All results below come from a machine-learned surrogate that estimates what the named method would give; none is a calculation or measurement. Some random noise has been added.

The ML-predicted r2SCAN relaxed film-substrate work of separation for a film of Pt(111) on B-ended ReB2(0001) (rhenium diboride structure) with 9.8 atoms of Si per square nanometre at the interface (remark: not checked against measurements) is 1.87 J/m².
In the case of the La(001)/Hf-ended SrHfO3(101) (orthorhombic perovskite structure) interface after the addition of 1.1e15 atoms/cm² of Ti (remark: not checked against measurements), the interfacial work of separation from ML-predicted r2SCAN is 1.47 J/m2.
For the relaxed separation work for the interface between Ir(001) and zircon-type YVO4(100) containing Cl at 3/4 monolayer coverage (remark: this method failed a lab check: a work of adhesion's change between two substrates), the ML-predicted r2SCAN+rVV10 value is 0.4 J/m².
System: an interface holding H at 1/2 monolayer coverage between Pt(001) and monoclinic tungsten trioxide-type WO3(010) (remark: this method failed a lab check: a work of adhesion's change between two substrates); functional: ML-predicted r2SCAN+rVV10; work of separation after relaxation: about 0.46 J/m2.
In the case of the Ag(001)/TiC(001) (rock salt structure) boundary decorated with 12.1 Mn atoms per square nanometre (remark: this method has passed no lab check, and failed one on pairs that react), the relaxed work of separation (cost per unit area of detaching the film, with the impurity on the more favourable face) from ML-predicted r2SCAN+rVV10 is 2.8 J/m2.
Evaluating the relaxed interfacial work of separation for CrB-type VB(111) covered first with 13.3 Cl atoms per square nanometre and then with Re(0001) (remark: not checked against measurements) with ML-predicted r2SCAN gives 2.1 J/m².
Note that the ML-predicted r2SCAN+rVV10 work of separation after relaxation for rock salt-type TiN(110) coated with Au(111), with 1/3 ML of H at the boundary (remark: this method has passed no lab check, and failed one on pairs that react) is about 2.02 J/m².
Our ML-predicted r2SCAN+rVV10 estimate of the work of separation (relaxed separated slabs minus the joined interface, per unit area, with the impurity on its preferred side) for the Rh(111)/LiF(001) (rock salt structure) stack with 11.5 Ti atoms per square nanometre between the layers (remark: this method failed a lab check: a work of adhesion's change between two substrates) is about 0.9 J/m².
We consider the W(110)/rhombohedral trifluoride-type AlF3(01-12) stack with 1/3 ML of Zr between the layers (remark: this method failed a lab check: a work of adhesion's change between two substrates), for which the ML-predicted r2SCAN+rVV10 relaxed work of adhesion is about 1.2 J/m².
The ML-predicted r2SCAN result for the relaxed interfacial work of separation of a film of Al(001) on LaScO3(100) (orthorhombic perovskite structure) with O at an areal density of 9.8 nm^-2 at the interface (remark: not checked against measurements) is 1.2 J/m2.
Note that the ML-predicted r2SCAN+rVV10 impurity-modified work of separation for Pb(111) on Nb-ended NbB2(0001) (aluminium diboride structure) with 10.7 Zr atoms per square nanometre between them (remark: this method has passed no lab check, and failed one on pairs that react) is 2.52 J/m2.
The ML-predicted r2SCAN relaxed film-substrate work of separation for a layer of Au(111) on a substrate of rutile-type RuO2(101) with 7.2e14 H atoms per square centimetre sandwiched between them (remark: not checked against measurements) is 0.2 J/m2.
Question: For B-ended TiB2(0001) (aluminium diboride structure) coated with Ag(111), with 10.8 atoms of H per square nanometre at the boundary (remark: not checked against measurements), what is the work of separation (relaxed separated slabs minus the joined interface, per unit area, with the impurity on its preferred side) in ML-predicted r2SCAN? Answer: 0.59 J/m2.
System: an overlayer of Sb(0001) on TiSi(210) (FeB structure) with N at 11.0 atoms per nm² at the buried interface (remark: not checked against measurements); functional: ML-predicted r2SCAN; relaxed work of adhesion: 0.25 J/m².
Note on Pt(111) deposited over a sheet density of 7.4e14 S atoms per cm² on SnO2(101) (rutile structure) (remark: this method failed a lab check: a work of adhesion's change between two substrates): work of separation with ML-predicted r2SCAN+rVV10 is 0.55 J/m².
Next is an overlayer of Co(0001) on Pt-ended PtCoO2(0001) (delafossite structure) with F at a dose of 6.3e14 cm^-2 at the buried interface (remark: not checked against measurements), where ML-predicted r2SCAN puts the interfacial work of separation at 2.0 J/m².
